Surrogate-model predictions

- beta-Ga2O3 in C2/m, interstitial lithium beside substitutional tin on the gallium sublattice: surrogate HSE06 pair binding energy at total charge 0 -0.27 eV
- wurtzite AlN in P63mc, nearest-neighbor pair of a N_i interstitial and manganese substituting for aluminum: estimated HSE06 binding energy of the complex formed via Mn_Al(+1) + N_i(+1) → Mn_Al–N_i(+2) 0.35 eV
- sapphire (Al2O3), lutetium on the aluminum site paired with substitutional silicon on the aluminum sublattice: estimated HSE06 pair binding energy at total charge +1 0.11 eV
- 3C-SiC in F-43m, one Be atom in place of a host C atom directly beside P at a site normally held by Si: ML-predicted HSE06 binding energy (attraction positive) for Be_C(-2) + P_Si(+1) → Be_C–P_Si(-1) 1.97 eV
- wurtzite GaN, substitutional As on the N site with a single As atom replacing Ga as its nearest neighbour: ML-estimated HSE06 binding energy with the Fermi level at the valence band's top 0.05 eV
- monoclinic ZrO2, nearest-neighbor pair of a Cl atom occupying an O site and B at a Zr site: ML-predicted HSE06 energy released by the reaction B_Zr(-1) + Cl_O(+1) → B_Zr–Cl_O(0) 2.13 eV
- baddeleyite-type HfO2, Nb at a site normally held by Hf immediately neighbouring the Li interstitial: ML-HSE06 binding energy (positive if they attract) (Nb_Hf(-1) + Li_i(-1) → Nb_Hf–Li_i(-2)) 0.12 eV